Within ML-r²SCAN, LiCaAlF6 (P21/c) is found to have an average electron effective mass of 0.6 m₀. Within ML-DD-r2SCANH with spin-orbit coupling, Mg6SnO8 (Fm-3m) is found to have an estimated Eg of 7.5 eV. Within ML-r²SCAN, CaAg2SiSe4 (I222) (remark: without LO-TO splitting) is found to have an ω_max(Γ) of 410 cm^-1. Within ML-r2SCAN+rVV10, Nd4AsO2 (Cmcm) is found to have a shear modulus of 46 GPa. Within an ML model of an optimally tuned hybrid with spin-orbit coupling, InB3N4 (P63mc) is found to have an estimated Eg of 4.2 eV. Within ML-r2SCAN+rVV10, a (010)-oriented surface of LiIn4As3TeS (Imm2) is found to have a surface energy γ of 0.6 J/m2. A (001)-oriented surface of LiLu2V3Te10 (Cccm) was studied in ML-r2SCAN+rVV10, where its WF equals 5.2 eV. Rh and Si on each other's sites in Hf2RhSi2 (C2/m) (charge: 0) was studied in ML-r²SCAN, where its energy required to interchange two atoms on nearby lattice sites equals 1.9 eV.